| formula | symmetry | functional | remark | predicted dE_g/d ln V [eV] |
|---|---|---|---|---|
| AlPdPO₆ | C2/c | ML-r2SCAN+U | - | -3.81 |
| C₄H₅MnP₉ | P2₁/c | ML-r2SCAN+rVV10 | - | 2.25 |
| Sr₂ScRuO₆ | Fm-3m | ML-r²SCAN | - | 1.57 |
| Na₅(PO₄)Te | P4/nmm | ML-r²SCAN | - | -3.90 |
| AgYMgTe₃ | Cmcm | ML-r2SCAN+rVV10 | - | 1.86 |
| CaScTiMnO₆ | R-3 | ML-r2SCAN+U | - | 1.25 |
| C₈H₁₈Mg₂Cl₄N₂O₆ | P2₁/c | ML-r2SCAN+rVV10 | - | -0.54 |
| Sr3HoRhO6 | R-3c | ML-r²SCAN | 4f levels left out | -1.72 |